Q: What does ML-r2SCAN meta-GGA give for the (100) surface of FeBi (P4/mmm)?
A: The surface energy is 0.31 J/m².

Q: What does ML-r2SCAN meta-GGA give for CrLiS2 (No. 10)?
A: The electronic permittivity by r2SCAN is 7.59.

Q: What does ML-r2SCAN+D4 give for Hf4C2SeBr2 (No. 164)?
A: The shear modulus is 38.8 GPa.

Q: What does ML-r2SCAN with HSE06's shift give for amorphous Si14.6Al9.2B8.1Zn6.5O61.6 (remark: a learned potential made the glass; this method failed a lab check)?
A: The predicted Tauc gap is 5.32 eV.